| Crystal | Symmetry | Method | Remark | Result |
|---|---|---|---|---|
| Ta(110)/single-layer ZrS2 | - | ML-r²SCAN+rVV10 | - | unrelaxed work of separation W_sep 3.12 J m-2 |
| RbSrRhF6 | Imma | ML-GW (G0W0@r²SCAN) | - | predicted energy gap 4.34 eV |
| amorphous Ge9Hf15Se33Te43 | - | ML-DFT (r2SCAN) | a learned potential made the glass | ε_s 19.6 |
| BiAuSc2O6 | P-1 | ML-r²SCAN+rVV10 | - | ΔE_f -2.35 eV/atom |
| Ba2MgAl3Ag4Ru4Rh2 | P-3m1 | ML-DFT (r2SCAN) | - | intraband plasma frequency 3.39 eV |
| Sr(111) on Y-ended YB2(11−21) (aluminium diboride structure) | - | ML-r²SCAN+rVV10 | this method failed a lab check | work of separation 1.25 J m-2 |
| C10H5BrCl2N2 | P21 | ML-r²SCAN+rVV10 | - | hole effective mass 6.0 m₀ |
| orthorhombic YInO3 | - | ML-GW (G0W0@r²SCAN) | - | predicted energy gap 4.76 eV |
| Rb2In2Sb2I(1 1 6) surface | I4/mmm | ML-r²SCAN+rVV10 | - | surface formation energy 0.30 J m-2 |
| (PH4)2NaAlF6 | Fm-3m | ML-DFT (r2SCAN) | - | B_0 29.1 GPa |
| KZrCoO4 | P63/mmc | ML-r²SCAN, quasi-harmonic to first order | - | r²SCAN orientation-averaged coefficient of linear thermal expansion at room temperature 8.7 ×10⁻⁶ K⁻¹ |
| BaCaCu2O4 | P4/mmm | ML-DFT (r2SCAN) | - | B_0 119 GPa |